Predictions of a model fitted to DFT for known or invented materials.

compound & space group & theory & enthalpy of formation [eV atom⁻¹] \\
\hline
ZnAuZr4 & P4/mmm & ML-r2SCAN & -0.33 \\